ML-r2SCAN+rVV10 gives NbAg₂S₃ [P2₁/m, no. 11] a R(633 nm) of 33.9 %. ML-r2SCAN meta-GGA gives Ag3Ta3Ti2 [Cmcm] a R(633 nm) of 61.4 %. ML-r2SCAN meta-GGA gives Y₂Hf₂Ir₂Pd₃ [P-42m, no. 111] a R(633 nm) of 52.8 %. ML-r2SCAN meta-GGA gives Ca₂Ir₂MgAl [Ibam, no. 72] a R(633 nm) of 59.6 %. ML-r2SCAN meta-GGA gives TiNbGaAl [Pmmm, no. 47] a R(633 nm) of 52.1 %. ML-r2SCAN meta-GGA gives Sr2Ag4Ga3Sn [C2/m] a R(633 nm) of 70.9 %. ML-r2SCAN meta-GGA gives LaAu₂Al₄Si [P4/nmm, no. 129] a R(633 nm) of 48.2 %. ML-r2SCAN meta-GGA predicts that Ca₄CuAg₃Au₂ [P-42₁m, no. 113] has a R(633 nm) of 69.9 %. ML-r2SCAN meta-GGA predicts that PdPtIn₂ [P-3m1, no. 164] has a R(633 nm) of 62.8 %. ML-r2SCAN meta-GGA gives PaCu₂In [I4/mmm, no. 139] a R(633 nm) of 55.6 %. ML-r2SCAN meta-GGA predicts that BaPdAl [I4mm] has a R(633 nm) of 62.6 %. ML-r2SCAN meta-GGA predicts that SrAuZn₃ [I4mm, no. 107] has a R(633 nm) of 75.0 %.